Machine-learning estimates, not calculations

compound, theory, ideal work of separation (W_sep) [J m-2]
Ti(0001)/Pt(111), surrogate r²SCAN+rVV10, 6.42
LaMg(100)/Pb(100), surrogate r²SCAN+rVV10, 1.71